Neural-network predictions for known or invented materials (not first-principles results):

We ran ML-r²SCAN+rVV10 on the (100) face of tetragonal Cd2GeSe4 (space group I-4) (from the bulk band edges) and found that its ionization potential is 6.4 eV.
We ran ML-r²SCAN on monoclinic AgInSi2O6 (space group C2/c) and found that its mean electron mass is 0.4 electron masses.
When the (001) surface of Ba2GeS2Se2 (space group P21/m) (from the bulk band edges) is calculated with ML-HSE06, the ionization potential is 4.5 eV.
We ran ML-r²SCAN with HSE06 band edges on ZrAs on InGaAs2(001) (remark: this method failed a lab check) and found that its electron barrier is 0.0 eV.
When monoclinic BeMoSe2S (space group Pm) is calculated with ML-HSE06, the estimated band gap is 1.6 eV.
When a N-for-O substitution (N_{O}) in triclinic MgBiCO4 (space group P-1) is calculated with ML-r²SCAN with HSE06 band edges (remark: further charges may be stable), the transition level above valence band (0/-1) is 1.2 eV.
When the ScPd3(110)/As2O5(100) interface is calculated with ML-r²SCAN+rVV10 with HSE06 band edges (remark: this method failed a lab check), the electron barrier is 0.0 eV.
We ran ML-HSE06 + spin-orbit coupling on the interface of InAs with Al0.875Ga0.125As0.3125Sb0.6875, strained to InSb (001) (remark: this method failed a lab check) and found that its hole barrier from the first layer into the second is -0.1 eV.
When amorphous Si76Sr24 oxynitride with 28% N is calculated with ML-r²SCAN (remark: a learned potential made the glass), the formation energy is -2.5 eV/atom.
When NaBi11O17 (space group R3m) is calculated with ML-r²SCAN, the hole mass is 5 m_e.
We ran ML-r²SCAN+rVV10 on the (001) face of monoclinic VO3 (space group P2_1/m) and found that its ionization potential is 8.3 eV.
We ran ML-r²SCAN+rVV10 on bilayer PdBr2 (remark: this method failed a lab check) and found that its work of separation is 0.26 J/m².
When a-Ga5Nb39Se45Si11 is calculated with ML-r²SCAN+rVV10 (remark: a learned potential made the glass), the formation energy is -0.6 eV/atom.
When a neutral Pt vacancy in Ni9Pt2Sb (space group P-3m1) (Pt-rich) is calculated with ML-r²SCAN, the defect formation energy is 1.7 eV.
We ran ML-r²SCAN on the (30-1) face of monoclinic PCu8Mg4Ge4Te15 (space group Cm) and found that its surface energy is 0.4 J/m².
We ran ML-r²SCAN on ZrRu on InGaP2(110) and found that its interface energy is 0.3 J/m².